# ML estimates for possibly hypothetical materials (not simulated directly)

We ran ML-r²SCAN with HSE06 band edges on a Te dopant on a Sb site in monoclinic YSr$_2$SbO$_6$ (P2$_1$/c) (remark: further charges may be stable) and found that its charge-state transition level (0/1+) referenced to the VBM is 4.20 eV. When Co2CuSnGe (Pmma) is calculated with ML-r²SCAN, the ω$_p$ is 3.86 eV. We ran ML-r²SCAN on CaSn2O6 (P-31m) and found that its m$_h$* is 4.7 m0. When orthorhombic Ba$_3$Sr$_9$Zn$_6$Si$_2$Pt$_3$Au$_9$ (Cmcm) is calculated with ML-r²SCAN, the bulk modulus K is 47.7 GPa.